Machine-learned estimates follow: all values approximate what the named method would give, and none is a calculation or measurement. Some random noise has been added.

For the TiAl(101)/Ta2C(01-12) (anti-CdI2 structure) interface after the addition of N impurities at 8.8e14 cm⁻² (remark: this method has passed no lab check, and failed one on pairs that react), the ML-r2SCAN+rVV10 relaxed adhesion energy (work per area to split the interface, minimized over which surface keeps the impurity) is 3.04 J/m2.
ML-HSE06 puts the binding energy (separated minus paired, all defects neutral) for an adsorbed Na atom as a nearest neighbour of an extra Cl atom on the monolayer in monolayer MoTe2 at about 2.34 eV.
For a single Nb interstitial at the interface of SiGe(001) with an overlayer of AuCu3 (relaxed from COD 9013496) (remark: an idealized interface), the ML-r2SCAN interface segregation energy (lowest-energy interface site minus semiconductor bulk site) is -1.0 eV.
Modelling the Sn(100)/corundum-type Al2O3(0001) boundary decorated with 7.7 atoms of B per square nanometre (remark: not checked against measurements) with ML-r2SCAN, one finds that the relaxed separation work (lower of the values for leaving the impurity on the film or on the substrate) is 0.8 J/m2.
In the ML-HSE06 description of substitutional In on the Si site adjacent to one Ge atom in place of a host Si atom in Si, the neutral-pair binding energy (positive when the pair is more stable than its separate neutral parts) is 0.14 eV.
Checked the ML-r2SCAN segregation energy (minimum dopant energy over interface sites minus its energy within the semiconductor) for substitutional In at the Hf (hcp)/Si(001) interface (remark: an idealized interface) and got about -1.4 eV.
At the ML-HSE06 level, the binding energy (neutral pair relative to its separate neutral parts, positive if bound) for Hf substituting for Si in the first coordination shell of Be at a site normally held by Ge in SiGe (F-43m) is 1.2 eV.
For the bulk-to-interface segregation energy for substitutional Zn at the boundary between SiGe(001) and a film of YAs (rock salt) (remark: an idealized interface), the ML-r2SCAN value is -1.69 eV.
Evaluating the neutral-pair binding energy (positive when the pair is more stable than its separate neutral parts) for the Re-on-Ge substitution next to the Ba-on-Si substitution in SiGe, ordered as zinc blende (the real alloy is random) with ML-HSE06 gives 2.0 eV.
For the Bi-on-O substitution adjacent to interstitial C in θ-Al2O3, the ML-HSE06 complex binding energy (sum of the two neutral formation energies minus that of the neutral pair) is 1.7 eV.
What does ML-r2SCAN give for the segregation energy (energy change on moving the dopant from inside the semiconductor to its most stable interface site) of the Cd/Si(110) heterointerface hosting Mn at an interstitial site (remark: an idealized interface)? about -1.0 eV.
For the interface between Mg(0001) and LaB6(111) (calcium hexaboride structure) containing a sheet density of 2.5e14 F atoms per cm² (remark: not checked against measurements), we find the ML-r2SCAN relaxed work of separation to be 0.9 J/m2.
Note that the ML-r2SCAN+rVV10 relaxed interfacial work of separation for the Pd(111)/wolframite-type ZnWO4(010) junction incorporating 2.2e14 atoms/cm² of F (remark: this method failed a lab check: a work of adhesion's change between two substrates) is 0.9 J/m².
The value we adopt for the ML-r2SCAN segregation energy of a substitutional Sb atom in the interfacial region of Sc5Si3 (Mn5Si3 type)/Si(111) (remark: an idealized interface) is -0.9 eV.
We consider substitutional Bi at the interface that SiGe(001) forms with Sr (remark: an idealized interface), for which the ML-r2SCAN segregation energy (minimum dopant energy over interface sites minus its energy within the semiconductor) is about -2.0 eV.
The relaxed film-substrate work of separation for the RuAl(110)-on-W-ended tungsten carbide-type WC(0001) interface carrying 10.3 atoms/nm² of Si (remark: this method has passed no lab check, and failed one on pairs that react), according to ML-r2SCAN+rVV10, is about 4.2 J/m².
